Estimates, from a fitted model

For each compound: ML-estimated hardness [GPa]; ML-estimated Debye temperature [K]
ScRh3B0.5O0.5, 7.3, 387
Ga2Zn3Si6O18, 10, 573
SnIn, 0.43, 137
FeGa12, 3.1, 294
BBe12, 12, 1219
Cu2C, 6.4, 396
Au3Si, 3.0, 160
molybdenum dinitride (MoN2), 24, 745